compound	space group	case	functional	heat-capacity-weighted anharmonic linewidth (% of frequency)
Sr2Mg2O2TeS	P3m1	at 300 K	ML-r²SCAN	1.92
HfZrMn4Se8	P-3m1	at 300 K	ML-r²SCAN	4.36
SO$_3$	P6$_3$/m	evaluated at temperature T = 300 K	ML-r2SCAN+rVV10	3.20
BaCaMgSi$_6$As$_{10}$	Ima2	evaluated at temperature T = 300 K	ML-r2SCAN+rVV10	1.67
RbLiUCl$_5$	C2/c	evaluated at temperature T = 300 K	ML-r2SCAN+U+rVV10	6.14
Bi$_4$GeSe$_8$	F-43m	evaluated at temperature T = 300 K	ML-r²SCAN	4.85
AuScO$_2$	P4$_2$/mmc	evaluated at temperature T = 300 K	ML-r²SCAN	1.64
Ag$_2$BePoSe$_4$	I-4	evaluated at temperature T = 300 K	ML-r²SCAN	6.89
Cs$_3$BAs$_2$	C2/c	evaluated at temperature T = 300 K	ML-r2SCAN+rVV10	5.78
Cu$_2$CdSiTe$_4$	I-42m	evaluated at temperature T = 300 K	ML-r2SCAN+rVV10	1.62
Hf$_2$BaPt$_4$As$_4$	I-42m	evaluated at temperature T = 300 K	ML-r²SCAN	1.23
Y$_5$In$_2$Te$_6$Au	R3m	evaluated at temperature T = 300 K	ML-r2SCAN+rVV10	3.44
AuAlO$_2$	R-3m	evaluated at temperature T = 300 K	ML-r²SCAN	0.89
ScZn$_2$SbS$_6$	C2	evaluated at temperature T = 300 K	ML-r2SCAN+rVV10	2.37
CrVRuO$_6$	P4$_2$nm	evaluated at temperature T = 300 K	ML-r2SCAN+U	2.09
ZrLiTe$_2$	P2$_1$/c	evaluated at temperature T = 300 K	ML-r2SCAN+rVV10	2.69
Sr$_4$Sc$_4$SiSeO$_{15}$	P3m1	evaluated at temperature T = 300 K	ML-r²SCAN	3.97
Hf$_2$NiRuSb$_2$	I-42d	evaluated at temperature T = 300 K	ML-r²SCAN	0.49
Mn2Al2CuB7S16	P63	300 K	ML-r²SCAN	1.23
Sr$_3$MgTcO$_6$	P-1	evaluated at temperature T = 300 K	ML-r²SCAN	2.19
CsClO$_4$	I4$_1$/a	evaluated at temperature T = 300 K	ML-r²SCAN	7.48
SrLa$_3$VGaS$_8$	Fmm2	evaluated at temperature T = 300 K	ML-r²SCAN	2.90
PdCd3F8	C222	at 300 K	ML-r2SCAN+U	4.89
Al2WO6	P321	at 300 K	ML-r²SCAN	1.47